## cubic CaMgAgZn (F$\bar{4}$3m), point defect $\mathrm{Vac_{Mg}}$[0], Mg-rich chemical potentials
ML-DFT (r2SCAN) results
formation energy: 0.8 eV

## monoclinic CdSiAsP (Cc), point defect $\mathrm{Vac_{Cd}}$[0], Cd-rich chemical potentials
ML-DFT (r2SCAN) results
formation energy: 2.7 eV